Estimates for ideal, clean interfaces

Pm-3m YAg(110) on P63/mmc Os(10-11) | ML-predicted r2SCAN+rVV10 | work of separation W<sub>sep</sub>: 3.85 J m-2
Pm-3n Nb3Te(110) on P63/mmc Ti2GaC(0001) | ML-predicted r2SCAN+rVV10 | work of separation W<sub>sep</sub>: 3.94 J m-2